Predictions of a model fitted to DFT for known or invented materials:

Calculations on Ho2CoIn in F-43m with ML-r2SCAN yield a room-temperature resistivity of 67 μΩ-cm.
Calculations on HoInSO2 in Pnma with ML-r2SCAN yield an effective mass (holes) of 1.3 m_e.
Calculations on the (001) Cu2GaGe surface in P2_1/m with ML-r2SCAN yield a work function Φ of 4.5 eV.
Calculations on amorphous Si19.8Y10.8Sr6.7O62.6 with an ML model of a learned potential yield a mass density of 3.6 g/cm³.
Calculations on MoIr3 on a c-BN(001) substrate with ML-r2SCAN with HSE06 band edges (remark: this method failed a lab check) yield a Schottky barrier height for electrons of 3.6 eV.
With ML-r2SCAN, we obtain for the (100) Cu2As7Te12 surface in C2/m a work function Φ of 4.8 eV.
Calculations on Ba2Sm4In3Ge in P41212 with ML-r2SCAN yield a bare plasma frequency ωpl of 1.5 eV.
With ML-HSE06+SOC, we obtain for the In0.1875Al0.5625Ga0.25P–Ga0.5Al0.5As heterointerface, strained to GaAs (001) (remark: this method failed a lab check) a ΔEc (second layer relative to the first layer) of 0.4 eV.
With ML-r2SCAN, we obtain for Tl2Mn2VTe4 in C2/m an effective mass (holes) of 1.8 m_e.
With ML-r2SCAN+rVV10, we obtain for amorphous germanium-arsenic-selenium (35 at.% Ge, 11 at.% As and 54 at.% Se) (remark: a learned potential made the glass) an E of 23 GPa.
With ML-HSE06, we obtain for Bi2MgMnO6 in R3 a high-frequency dielectric constant of 6.1.
Calculations on the (11-26) ordered LaSb0.8P0.2 surface in R3m with ML-RPBE yield an OH adsorption energy using the revised PBE functional of Hammer, Hansen and Nørskov of -1.1 eV.